Estimates, from a fitted model

Each compound, then its ML-estimated stiffness coefficient C13 [GPa]
Mg0.982Mn0.018O2K2 = 29.0
Ge0.05P0.95 = 15.8
CaIF = 13.9
MoLiKO4 = 20.8
As0.98P0.02 = 36.7
Ti0.92Li0.08 = 68
CrSi1.97Ge0.03 = 85
Ga0.95In0.05PO4 = 26.5
NiB2 = 174
Co2Rb3F7 = 36.3
F2 = 2.73
FeTeO3 = 46.3
SrCS3 = 25.4
PS2 (P4/nmm) = 6.7
AlVO4 = 86
Sc0.8Er0.2 (P63/mmc) = 28.3
Zn2Mn = 58
PrSiBO5 = 92